Rough figures, taken from calculations and perturbed at random

Calculations on Be diffusing interstitially in bixbyite indium oxide (q=+2) with approximate r²SCAN yield an Em (3D) of 1.76 eV.

With approximate HSE06, we obtain for the F–vacancy complex (FO–VLa) in rhombohedral lanthanum aluminate an association energy (energy cost of separating the pair) for (F_O-v_La)^{-} from F_O^{+} + v_La^{2-} of 0.47 eV.

With approximate HSE06, we obtain for the Cl–Mg complex (ClO–MgAl) in α-alumina an association energy (energy cost of separating the pair) for EF at midgap of 0.69 eV.

With approximate HSE06, we obtain for B on Ga's site next to Li on Ga's site in wurtzite GaN in P63mc an association energy (energy cost of separating the pair) for (B_Ga-Li_Ga)^{2-} from B_Ga^{0} + Li_Ga^{2-} of 0.6 eV.